A fitted model's guesses for possibly hypothetical materials

ML-r2SCAN+U run on Ba₃SnTa₂O₆ (P-3m1, No. 164), at 300 K finished: lattice contribution to the thermal conductivity = 3.19 W/m-K
ML-r2SCAN meta-GGA run on ThCr2Si2-type BaCu₂S₂, at 300 K finished: lattice contribution to the thermal conductivity = 1.46 W/m-K
ML-r2SCAN meta-GGA run on Ca8Cd7HgO16 (Pna21), at 300 K finished: lattice contribution to the thermal conductivity = 3.34 W/m-K
ML-r2SCAN+rVV10 run on Ta3NbTl3InSe16 (C2/m), at 300 K finished: lattice contribution to the thermal conductivity = 0.64 W/m-K
ML-r2SCAN meta-GGA run on Rb₂Al₂Si₃O₁₀ (Fdd2, No. 43), at 300 K finished: lattice contribution to the thermal conductivity = 1.26 W/m-K
ML-r2SCAN meta-GGA run on Nd₄SiO₈ (Pnma, No. 62), at 300 K finished: lattice contribution to the thermal conductivity = 2.66 W/m-K
ML-r2SCAN+U run on La₂MnSiO₆ (P2₁/c, No. 14), at 300 K finished: lattice contribution to the thermal conductivity = 3.6 W/m-K
ML-r2SCAN meta-GGA run on NbSbO₄ (I4₁md, No. 109), at 300 K finished: lattice contribution to the thermal conductivity = 3.11 W/m-K
ML-r2SCAN+U run on Bi₂MnWO₆ (Pm, No. 6), at 300 K finished: lattice contribution to the thermal conductivity = 1.78 W/m-K
ML-r2SCAN meta-GGA run on lead tellurate (PbTeO₄) (Pbcn, No. 60), at 300 K finished: lattice contribution to the thermal conductivity = 1.78 W/m-K
ML-r2SCAN+rVV10 run on InGa7P8 (F-43m), at 300 K finished: lattice contribution to the thermal conductivity = 59 W/m-K
ML-r2SCAN meta-GGA run on AuCu₂TaS₄ (P-42m, No. 111), at 300 K finished: lattice contribution to the thermal conductivity = 2.10 W/m-K